{"compound": "KInTeS", "space_group": "P21/c", "system": "at 300 K", "method": "ML-r2SCAN+rVV10", "isotopically pure lattice thermal conductivity [W/(m·K)]": 0.74}
{"compound": "In6Ga9Ni5Ir10", "space_group": "P4/mmm", "method": "ML-r2SCAN", "r2SCAN plasma frequency [eV]": 3.45}
{"compound": "a-Ge0.3Sb0.22Te0.13Se0.35", "method": "ML-r2SCAN+rVV10", "remark": "a learned potential made the glass", "mass per unit volume [g cm⁻³]": 5.22}
{"compound": "TaMnNiPt", "space_group": "Pmmm", "method": "ML-r2SCAN", "Drude plasma frequency [eV]": 4.04}
{"compound": "interface between Tl(0001) and TaN-terminated ε-Fe2N-structured Ta2N(10−11)", "method": "ML-r2SCAN+rVV10", "remark": "this method failed a lab check", "work of interfacial separation per unit area [J/m²]": 1.32}
{"compound": "Sc4Mo3Co (10-17) surface", "space_group": "R-3m", "method": "ML-r2SCAN", "E_vac − EF [eV]": 3.31}
{"compound": "InP", "space_group": "F-43m", "system": "Mg on In's site", "method": "ML-HSE06", "remark": "further charges may be stable", "(0/-) thermodynamic transition level above the valence band edge [eV]": 0.04}
{"compound": "AlPd deposited on a-SiO2", "method": "ML-r2SCAN", "remark": "a learned potential made the glass; this method failed a lab check", "EWF [eV]": 4.20}